Surrogate-model predictions

## cobalt rhodium oxide (CoRhO3) [R-3], (21-34) slab, from the bulk band edges
ML-hybrid DFT (HSE06) results
ionization potential (IP): 6.47 eV

## Na2ReOCl5 (011) surface [Pnma], from the bulk band edges
ML-r2SCAN+rVV10 results
ionization potential (IP): 5.87 eV

## RbUO3Br [P21/m], (11-1) surface, from the bulk band edges
ML-DFT (r2SCAN) results
ionization potential (IP): 6.79 eV

## strontium tungsten oxide (Sr2WO5) [C2/c], (100) slab, from the bulk band edges
ML-hybrid DFT (HSE06) results
ionization potential (IP): 4.78 eV

## Ba3As4P6 (101) surface [P2_1/m], from the bulk band edges
ML-hybrid DFT (HSE06) results
ionization potential (IP): 4.04 eV

## sodium calcium yttrium phosphide (Na3Ca3YP4) [P6_3mc], (11-20) slab, from the bulk band edges
ML-DFT (r2SCAN) results
ionization potential (IP): 2.69 eV

## trirutile NiSb2O6 (110) surface, from the bulk band edges
ML-hybrid DFT (HSE06) results
ionization potential (IP): 9.16 eV

## SrCr3O5 [Cmcm], (001) surface, from the bulk band edges
ML-hybrid DFT (HSE06) results
ionization potential (IP): 4.43 eV